Machine-learning estimates, not calculations

According to estimated r²SCAN+rVV10, β-W(110) on a NaCl(110) substrate (remark: this method failed a lab check: work of separation) has a work of separation (WoS) of 0.73 J/m2.
At the estimated r²SCAN+rVV10 level, ScSb(100) on a Nb₂AlC(0001) substrate shows a work of separation (WoS) of 2.9 J/m2.
According to estimated r²SCAN+rVV10, HfTe₂(0001) on a SrF₂(110) substrate (remark: this method failed a lab check: work of separation) has a work of separation (WoS) of 0.25 J/m2.
According to estimated r²SCAN+rVV10, B₁₃C₂(0001) on a PdCoO₂(0001) substrate has a work of separation (WoS) of 6.14 J/m2.
At the estimated r²SCAN+rVV10 level, Ge(100) on a CaF₂(110) substrate shows a work of separation (WoS) of 0.5 J/m2.
At the estimated r²SCAN+rVV10 level, YbHg(110) on a LaRh₂(100) substrate shows a work of separation (WoS) of 2.43 J/m2.
At the estimated r²SCAN+rVV10 level, Fm-3m K2O(110) on P4/nmm LaCuOSe(100) shows a work of separation (WoS) of 1.04 J/m2.
According to estimated r²SCAN+rVV10, I4/mcm W5Si3(100) on P6/mmm YB2(10-11) has a work of separation (WoS) of 2.76 J/m2.